La3MgGe3Pd10Au [P-3m1, No. 164] | ML-DFT-r2SCAN | hyperbolic window width 0.000 eV